Surrogate-model predictions

[ML-estimated r2SCAN+rVV10] Pm-3m VTc(100) on R-3m HgIn(10-14): work of interfacial separation = 3.02 J/m^2
[ML-estimated r2SCAN+rVV10] P4132 Ta3Al2C(100) on C2/c BiVO4(010) (remark: this method failed a lab check: work of separation): work of interfacial separation = 2.45 J/m^2
[ML-estimated r2SCAN+rVV10] hexagonal Zr3Al3C5(0001)/cubic LaPb3(111): work of interfacial separation = 1.58 J/m^2
[ML-estimated r2SCAN+rVV10] Pm-3m YbHg(111) on I4/mmm In(001): work of interfacial separation = 1.68 J/m^2
[ML-estimated r2SCAN+rVV10] P63/mmc Tm(0001) on P-6m2 LiPd(10-11): work of interfacial separation = 2.61 J/m^2
[ML-estimated r2SCAN+rVV10] cubic Fe4N(100)/tetragonal NbP(001): work of interfacial separation = 4.3 J/m^2
[ML-estimated r2SCAN+rVV10] P-3m1 Hf2N2S(0001) on Pnnm PtO2(100): work of interfacial separation = 2.77 J/m^2
[ML-estimated r2SCAN+rVV10] cubic YPd3(111)/hexagonal close-packed Lu(0001): work of interfacial separation = 3.46 J/m^2
[ML-estimated r2SCAN+rVV10] cubic LaPb3(100)/orthorhombic ScAlO3(100) (remark: this method failed a lab check: work of separation): work of interfacial separation = 1.42 J/m^2
[ML-estimated r2SCAN+rVV10] CuPd(110)–NiSi2(110) interface (remark: this method has passed no lab check, and failed one on pairs that react): work of separation (WoS) = 3.66 J/m^2
[ML-estimated r2SCAN+rVV10] NaCl-type TbAs(100)/hexagonal WN(10-10): work of interfacial separation = 1.31 J/m^2
[ML-estimated r2SCAN+rVV10] hexagonal PtSn(10-10)/tetragonal Bi2O2Se(112) (remark: this method failed a lab check: work of separation): work of interfacial separation = 1.08 J/m^2
[ML-estimated r2SCAN+rVV10] Hf(0001)–LiTaO3(10−10) interface (remark: this method failed a lab check: a work of adhesion's change between two substrates): work of separation (WoS) = 2.66 J/m^2
[ML-estimated r2SCAN+rVV10] I4/mcm Ir3Si(101) on Fm-3m ScAs(100): work of interfacial separation = 2.66 J/m^2
[ML-estimated r2SCAN+rVV10] tetragonal VNi3(112)/monoclinic HfO2(10-1) (remark: this method failed a lab check: work of separation): work of interfacial separation = 2.09 J/m^2
[ML-estimated r2SCAN+rVV10] cubic PtAl(111)/cubic AcH2(111): work of interfacial separation = 2.9 J/m^2